At the ML-HSE06 with spin–orbit coupling level, the Al₀.₄₃₇₅Ga₀.₅₆₂₅As₀.₃₇₅P₀.₆₂₅/Ge heterojunction on a (001) MgS substrate (remark: this method failed a lab check) shows a hole barrier from the first layer into the second of -1.0 eV.